Approximate values from a learned model (not first-principles results)

Calculations on Ca(111) on SiO2(0001) (quartz structure) with ML-r2SCAN+rVV10 with HSE06 band edges yield a Schottky barrier to the conduction band of 1.01 eV.
With ML-DFT-r2SCAN, we obtain for aluminum scandium oxynitride glass (Sc/(Al+Sc) = 0.19, N/(N+O) = 0.11) (remark: a learned potential made the glass) a formation energy per atom (ΔEf) of -2.98 eV/atom.
Calculations on the RbSeH(112) surface (I4/m) with ML-r2SCAN+rVV10 yield a specific surface energy of 0.26 J m⁻².
With ML-r2SCAN+rVV10, we obtain for BBO (11-20)/Cr3C (010) (remark: this method failed a lab check) an ideal work of separation (W_sep) of 1.79 J m⁻².